Interstitial H in CaBi$_{2}$O$_{6}$ in P4$_{2}$/mnm, #136 was studied in ML-hybrid DFT (HSE06) (remark: further charges may be stable), where its transition level ε(+1/0) measured from the VBM equals 1.14 eV.
Within ML-DFT (r2SCAN), a stack with a mixed oxide of magnesium (50%) and indium (50%) between amorphous SiO$_{2}$ and amorphous HfO$_{2}$ (remark: a learned potential made the glass; this method failed a lab check; the HfO2 is largely crystalline) is found to have a V$_{th}$ shift of -0.265 V.
Within ML-r2SCAN+rVV10, Mo$_{2}$H$_{10}$N$_{2}$Cl$_{2}$O in Imm2, #44 is found to have a hole mass of 7.5 m_e.
Within ML-r2SCAN with HSE06 band edges, C on Ge's site in GeTi3O8 in P-1 (remark: further charges may be stable) is found to have an acceptor ionization energy (0/-1) of 3.59 eV.